# Learned estimates of DFT results (not simulated directly)

Formula, Symmetry, System, Method, Energy separation between the deepest defect level and the nearest band edge [eV]
Pb₂Se₅, "P1, no. 1", point defect Naᵢ, "ML-r2SCAN+rVV10, against HSE06's band edges", 0.187
KSbO(OH)₄, "P4/m, no. 83", point defect Cuᵢ, "ML-r2SCAN, against HSE06's band edges", 1.71
ordered In₀.₂₅Ga₀.₇₅N, "Cm, no. 8", point defect Fe_{Ga}, "ML-r2SCAN, against HSE06's band edges", 0.54
Ga₇Te₁₀, "R32, no. 155", point defect Cr_{Ga}, "ML-r2SCAN+rVV10, against HSE06's band edges", 0.67
CuSnI₃, "R3̄, no. 148", point defect Cᵢ, "ML-r2SCAN+rVV10, against HSE06's band edges", 1.03
MgIn2SnAs4, I-42m, Ge on As's site, "ML-r2SCAN+rVV10, against HSE06's band edges", 0.287
Ca6Sn2O7F2, P-3, In on O's site, "ML-r2SCAN, against HSE06's band edges", 1.37
Cs9Na3P4Se8O8, P21/m, Rh on Na's site, "ML-r2SCAN, against HSE06's band edges", 1.10
Ni₃₃O₃₂, "P4̄2m, no. 111", point defect Bᵢ, "ML-r2SCAN, against HSE06's band edges", 0.97
K5In4I9, I4/mmm, interstitial H, "ML-r2SCAN+rVV10, against HSE06's band edges", 0.64
ZnGa₃ON₃, "P1, no. 1", point defect Ni_{Ga}, "ML-r2SCAN, against HSE06's band edges", 0.94
ZrO2, P21/c, V on Zr's site, "ML-r2SCAN, against HSE06's band edges", 2.49
hexagonal Mg₃BN₃, -, point defect Hᵢ, "ML-r2SCAN, against HSE06's band edges", 0.444
Ca3SbI3, I4132, interstitial Cl, "ML-r2SCAN+rVV10, against HSE06's band edges", 0.98
Sr₃Ga₃SbSi₂O₁₄, "P321, no. 150", point defect Fᵢ, "ML-r2SCAN, against HSE06's band edges", 1.97
Cs₄Mg₃Cd₃Te₈, "I222, no. 23", point defect Ga_{Mg}, "ML-r2SCAN+rVV10, against HSE06's band edges", 0.99
SrMnSi₃O₉, "P4₂/nbc, no. 133", point defect N_{O}, "ML-r2SCAN, against HSE06's band edges", 1.64
ZnH₂C₄O₄, "C2/c, no. 15", point defect Au_{Zn}, "ML-r2SCAN, against HSE06's band edges", 2.01
CaNi₂O₄, "P1̄, no. 2", point defect Oᵢ, "ML-r2SCAN, against HSE06's band edges", 0.87
Be3SeS2, Cmc21, C on S's site, "ML-r2SCAN, against HSE06's band edges", 1.25
Sb₃AsS₆, "Pmc2₁, no. 26", point defect Hᵢ, "ML-r2SCAN+rVV10, against HSE06's band edges", 0.304
SiZn₂, "P4₂/mnm, no. 136", point defect Hᵢ, "ML-r2SCAN, against HSE06's band edges", 0.167
BeGeN₂, "Pna2₁, no. 33", point defect B_{Ge}, "ML-r2SCAN, against HSE06's band edges", 0.78
ordered Sc₀.₂₅Ga₀.₇₅N, "Cm, no. 8", point defect Niᵢ, "ML-r2SCAN, against HSE06's band edges", 1.29